Au3Ir4Nb2 [P-1] was studied in ML-r²SCAN, where its bulk elastic modulus equals 233 GPa.